| crystal | space group | functional | E_form [eV/atom] |
|---|---|---|---|
| Mg2Rh3O9 | I23, cubic | ML-r2SCAN | -1.4 |
| Er2Hf2O5Te2 | I4/mmm, tetragonal | ML-r²SCAN+rVV10 | -3.2 |